Machine-learning estimates, not calculations

wurtzite GaN (P63mc), In-on-Ga substitution directly beside interstitial C
functional: ML-estimated HSE06
binding energy (positive if they attract) (Fermi level at the valence band's top): 0.09 eV

polar orthorhombic HfO2 (Pca21), In on Hf's site next to interstitial O
functional: ML-estimated HSE06
binding energy (positive if they attract) (In_Hf(-1) + O_i(0) → In_Hf–O_i(-1)): 0.18 eV

zinc-blende GaP (F-43m), one F atom in an interstitial position in the first coordination shell of a single Zr atom replacing Ga
functional: estimated HSE06
binding energy for Zr_Ga(0) + F_i(-1) → Zr_Ga–F_i(-1): 0.56 eV

4H-SiC, nearest-neighbour configuration of the P-on-Si substitution and Mn at a site normally held by C
functional: ML-estimated HSE06
association energy for Mn_C(+1) + P_Si(+1) → Mn_C–P_Si(+2): 0.24 eV

quartz-type GeO2, Ca on Ge's site next to Y on Ge's site
functional: ML-predicted HSE06
E_B (neutral): 1.94 eV

zinc-blende ZnS, Sc on Zn's site next to W on Zn's site
functional: estimated HSE06
binding energy of the pair in charge state -1: 0.91 eV

CaF2 (Fm-3m), nearest-neighbour pair of Ta occupying one Ca site and substitutional In on the Ca site
functional: estimated HSE06
charge-neutral pair binding energy: 1.33 eV

diamond cubic Si, complex of Ga at a Si site and Re on the Si site
functional: ML-estimated HSE06
complex binding energy, Ga_Si(-1) + Re_Si(+1) → Ga_Si–Re_Si(0): 0.85 eV